Estimates, from a fitted model

# ML-estimated band gap [eV]; ML-estimated shear modulus [GPa]; ML-estimated melting point [K]; ML-estimated thermal conductivity [W/mK]
In3Ag3Te6Pd2O28 = 2.16, 46, 1100, 2.9
Lu0.2Er0.8VSe4 = 0.77, 21, 1400, 1.3
Tb0.5La4.5Cu6.33S7O4 = 2.13, 42, 1500, 1.3
YFeTeO6 = 2.27, 69, 1700, 5.6
Lu0.6Er0.4VO4 = 3.64, 54, 2000, 6.4
YBrO = 5.78, 27, 1700, 3.9
PdBaS2 = 1.16, 20, 1500, 1.7
Sr3Tb2Ge3B12O30 = 5.64, 58, 1500, 2.7
Mo0.99Re0.01Se2 = 1.42, 33, 1500, 29
Na0.59Zn0.41Ge1.8Ga0.2N3 = 3.24, 79, 1600, 9
HoZn3As3 = 0.61, 41, 1500, 2.7
CsTaSe1.98S0.02O7 = 4.46, 22, 1200, 1.4
Al0.25Ga0.75Sb = 0.97, 33, 1000, 14
Ba3Dy2P4Te0.04S15.96 = 3.23, 17, 1300, 0.9
Sb4Pb4O11 = 2.85, 20, 1000, 1.8
AgGaSnS4 = 2.35, 18, 1100, 0.9